Re (0001)/scheelite-structured PbWO4 (101) interface | ML-r2SCAN+rVV10 with HSE06 band edges | electron barrier height 1.70 eV
Pt (111)/wolframite-structured InTaO4 (010) interface | ML-r2SCAN+rVV10 with HSE06 band edges | electron barrier height 2.37 eV
CuAu (101)/matlockite-structured LaOCl (001) interface | ML-r2SCAN+rVV10 with HSE06 band edges | electron barrier height 2.08 eV
CuAu (101)/SrO-ended cubic perovskite-structured SrTiO3 (001) interface | ML-r2SCAN+rVV10 with HSE06 band edges | electron barrier height 1.51 eV
Ir (001)/Sn-ended orthorhombic perovskite-structured SrSnO3 (010) interface | ML-r2SCAN+rVV10 with HSE06 band edges | electron barrier height 1.37 eV
In (101)/Ca-ended orthorhombic perovskite-structured CaSnO3 (010) interface | ML-r2SCAN+rVV10 with HSE06 band edges | electron barrier height 0.37 eV
Cu (111)/scheelite-structured LiYF4 (101) interface | ML-r2SCAN+rVV10 with HSE06 band edges | electron barrier height 4.34 eV
CuPd (110)/rhombohedral perovskite-structured LaAlO3 (10−14) interface | ML-r2SCAN+rVV10 with HSE06 band edges | electron barrier height 1.97 eV
Sn(100) on YTaO4(010) (M′-fergusonite structure) | ML-r2SCAN+rVV10 with HSE06 band edges | electron barrier height 1.17 eV
Rh (001)/fluorite-structured SrF2 (110) interface | ML-r2SCAN+rVV10 with HSE06 band edges | electron barrier height 4.15 eV
Nb (110)/fluorite-structured ThO2 (110) interface | ML-r2SCAN+rVV10 with HSE06 band edges | electron barrier height 1.92 eV
Pt(001) on MgAl2O4(001) (spinel structure) | ML-r2SCAN+rVV10 with HSE06 band edges | electron barrier height 3.98 eV